Approximate values from a learned model for known or invented materials.

[ML-r2SCAN+U] Rb₂NaVOF₅ [P6₃, No. 173]: electron effective mass m* = 26.2 m0
[ML-r2SCAN+rVV10, without spin-orbit coupling, over all directions] Tl4TeS5 [Pmmn]: electron effective mass m* = 0.35 m0
[an ML model of the study of adsorption in HSE06+D4 (starting from r2SCAN's structures)] copper bismuth telluride Cu₄BiTe₃ [I4/mmm, No. 139], (100) slab: adsorption energy E_ads of CH₃ calculated using HSE06 with the D4 dispersion correction = 1.01 eV
[ML-DFT-HSE06] RaAsH [R3m], (10-14) surface, from the bulk band edges: ionization potential (IP) = 3.43 eV